CsCdAlTe3 (C2221) / ML-r²SCAN+rVV10 shifted to the HSE06 gap / direct absorption onset at α = 1 μm⁻¹: 2.76 eV
triclinic Y3Ba4F17 (P1) / ML-r²SCAN shifted to the HSE06 gap / direct absorption onset at α = 1 μm⁻¹: 9.23 eV
monoclinic PdGeS3 (C2/m) / ML-r²SCAN shifted to the HSE06 gap / direct absorption onset at α = 1 μm⁻¹: 2.61 eV
triclinic HfNa2S6 (P-1) / ML-r²SCAN+rVV10 shifted to the HSE06 gap / direct absorption onset at α = 1 μm⁻¹: 2.75 eV
rhombohedral NiGe3Sb2P6O24 (R3) / ML-r²SCAN+U shifted to the HSE06 gap / direct absorption onset at α = 1 μm⁻¹: 4.49 eV
tetragonal BiCa4SbO (I4mm) / ML-r²SCAN shifted to the HSE06 gap / direct absorption onset at α = 1 μm⁻¹: 1.75 eV
trigonal VBaSbO6 (P-31c) / ML-r²SCAN shifted to the HSE06 gap / direct absorption onset at α = 1 μm⁻¹: 3.44 eV
triclinic Zr4MgO12 (P1) / ML-r²SCAN+U shifted to the HSE06 gap / direct absorption onset at α = 1 μm⁻¹: 4.66 eV